Zn2Si2AsP3 in C2, Sc on Zn's site, in the growth that favours it most by ML-r²SCAN with HSE06 band edges (remark: further charges may be stable) → formation energy for EF in the middle of the band gap 1.87 eV